These calculated values have been blurred a little, so none is exact

When the 0 state of Ru interstitial in SiC (4H) is calculated with approximate HSE06, the activation energy for migration (within the (0 0 1) plane) is 1.69 eV.
When the nearest-neighbour pair of one F atom in an interstitial position and B on the Si sublattice in quartz (SiO2) (P3221) is calculated with approximate HSE06 (remark: B_Si–F_i(-2) is lower with its parts further apart; B_Si–F_i can rearrange into a lower defect; F_i can rearrange into a lower defect), the pair binding energy for a Fermi level at the conduction band's bottom is -1.33 eV.
We ran approximate HSE06 on substitutional tungsten on the indium sublattice beside magnesium substituting for zinc in InGaZnO4 (P2/m) (an ordered alloy) and found that its binding energy for all-neutral constituents is -0.37 eV.
We ran approximate HSE06 on a vacant O site adjacent to substitutional La on the Zr site in HfZrO4 (Pc) (an ordered alloy) and found that its binding energy (positive if they attract) (La_Zr(-1) + v_O(-2) → La_Zr–v_O(-3)) is 0.39 eV.
When C in place of one As atom paired with a H atom at an interstitial site in zinc-blende GaAs (F-43m) is calculated with approximate HSE06, the equilibrium binding energy at mid-gap is 1.55 eV.
When Mg in place of one Al atom next to a vacant Al site in α-Al2O3 is calculated with approximate HSE06 (remark: Mg_Al–v_Al can rearrange into a lower defect; v_Al can rearrange into a lower defect), the association energy for Mg_Al(-1) + v_Al(-2) → Mg_Al–v_Al(-3) is -0.34 eV.